These calculated values have been blurred a little, so none is exact.

With the approximate hybrid DFT (HSE06) functional, the metastable double acceptor level (−/2−) below Ec for the H–H complex (Hᵢ–Hᵢ) in alpha-aluminium oxide works out to 2.61 eV.
The predicted metastable transition level (5+/4+) below Ec for Al on Zr's site next to C on O's site in monoclinic ZrO2 (P21/c) (remark: the host may rearrange around Al_Zr–C_O(+5); Al_Zr–C_O(+5) may not be converged), using approximate hybrid DFT (HSE06), is 2.1 eV.
The table lists the approximate hybrid DFT (HSE06) metastable double acceptor level (−/2−) below Ec for Nb on Hf's site next to a vacancy of Hf in monoclinic HfO2 (P21/c) (remark: Nb_Hf–v_Hf can rearrange into a lower defect) as 3.45 eV.
For Mg on Hf's site next to Ti on Hf's site in HfZrO4 (Pc, an ordered alloy), the metastable double acceptor level (−/2−) below Ec expected from approximate hybrid DFT (HSE06) is 4.05 eV.
When the Li–vacancy complex (Li_Zn–V_Zn) in IGZO (P2/m, ordered alloy) (remark: the host may rearrange around Li_Zn–v_Zn(0)) is treated with approximate hybrid DFT (HSE06), the metastable acceptor level (0/−) below Ec is about 0.93 eV.
In this work, the metastable triple acceptor level (2−/3−) below Ec for interstitial O next to interstitial O in hexagonal La2O3 (P-3m1) at the approximate hybrid DFT (HSE06) level is 2.9 eV.
The metastable triple acceptor level (2−/3−) below Ec that approximate hybrid DFT (HSE06) assigns to a vacancy on the Hf sublattice (V_Hf) in monoclinic hafnium dioxide (P2₁/c) is about 3.10 eV.
When the P–H complex (P_Si–Hᵢ) in hafnium orthosilicate (I4₁/amd) is treated with approximate hybrid DFT (HSE06), the metastable double donor level (2+/+) below Ec is 1.5 eV.
If approximate hybrid DFT (HSE06) is used for the Lu–Y complex (Lu_Hf–Y_Hf) in monoclinic hafnium dioxide, the resulting metastable double acceptor level (−/2−) below Ec is about 4.78 eV.
For the C–H complex (C_N–Hᵢ) in β-silicon nitride, the metastable double donor level (2+/+) below Ec at the approximate hybrid DFT (HSE06) level of theory is 5.85 eV.
We report the approximate hybrid DFT (HSE06) metastable double acceptor level (−/2−) below Ec for the N–Sr complex (N_O–Sr_Hf) in HZO (Pc, ordered alloy) as about 3.6 eV.
For the Ca–vacancy complex (Ca_Y–V_Y) in bixbyite yttrium(III) oxide (remark: the host may rearrange around Ca_Y–v_Y(-1)), the metastable double acceptor level (−/2−) below Ec at the approximate hybrid DFT (HSE06) level of theory is about 3.94 eV.
As for the Cl–Ga complex (Cl_O–Ga_Zr) in monoclinic zirconium oxide, the metastable double donor level (2+/+) below Ec with approximate hybrid DFT (HSE06) comes out at 3.94 eV.
[approximate hybrid DFT (HSE06)] The metastable donor level (+/0) below Ec for substitutional F on the N site (F_N) in gallium(III) nitride is 0.96 eV.
The approximate hybrid DFT (HSE06) data give the metastable double donor level (2+/+) below Ec for substitutional N on the O site (N_O) in monoclinic zirconium oxide (P2₁/c) as 3.19 eV.
Using approximate hybrid DFT (HSE06), we find that the metastable acceptor level (0/−) below Ec for an O interstitial (Oᵢ) in monoclinic zirconium oxide is 1.9 eV.
